Estimates for ideal, clean interfaces

1. Cu3Ge(100)/Cu3Al(100) interface: ML-r2SCAN+rVV10 ideal work of separation (W_sep) 3.08 J m-2
2. CoSi(110)/CdF2(110) interface: ML-r2SCAN+rVV10 (remark: this method failed a lab check: work of separation) ideal work of separation (W_sep) 1.03 J m-2
3. CoO(100)/Cu2HgSiTe4(001) interface: ML-r2SCAN+rVV10 ideal work of separation (W_sep) 0.88 J m-2
4. ZrB12(100)/Hf3Te2(001) interface: ML-r2SCAN+rVV10 ideal work of separation (W_sep) 0.66 J m-2
5. Fm-3m ZrO2(111) on Cmcm CaSO4(001): ML-r2SCAN+rVV10 ideal work of separation (W_sep) 0.78 J m-2
6. P6/mmm CoSn(0001) on P6/mmm AlB2(10-11): ML-r2SCAN+rVV10 ideal work of separation (W_sep) 3.34 J m-2
7. Sc(0001) on RhSi(001) (FeSi structure): ML-r2SCAN+rVV10 (remark: this method has passed no lab check, and failed one on pairs that react) separation work 3.75 J m-2
8. Al(110)/Nb4N5(100) interface: ML-r2SCAN+rVV10 ideal work of separation (W_sep) 1.91 J m-2
9. ScAlN2(100) [wurtzite (11-20)]/MgAl2O4(111) interface: ML-r2SCAN+rVV10 ideal work of separation (W_sep) 3.14 J m-2
10. TaP(101)/NiSb(10-10) interface: ML-r2SCAN+rVV10 ideal work of separation (W_sep) 1.58 J m-2
11. Pb(001) in contact with V2C(110): ML-r2SCAN+rVV10 (remark: this method has passed no lab check, and failed one on pairs that react) separation work 2.08 J m-2
12. Fm-3m Al(100) on P63/mmc Mg(0001): ML-r2SCAN+rVV10 ideal work of separation (W_sep) 1.61 J m-2
13. LiF(100)/Ba2CaWO6(110) interface: ML-r2SCAN+rVV10 ideal work of separation (W_sep) 0.6 J m-2
14. TiSe2(0001)/NdMg2(111) interface: ML-r2SCAN+rVV10 ideal work of separation (W_sep) 2.09 J m-2
15. Au(111)/BPO4(100) interface: ML-r2SCAN+rVV10 (remark: this method failed a lab check: work of separation) ideal work of separation (W_sep) 0.31 J m-2
16. Zr3Si(110)/YIr2(110) interface: ML-r2SCAN+rVV10 ideal work of separation (W_sep) 4.88 J m-2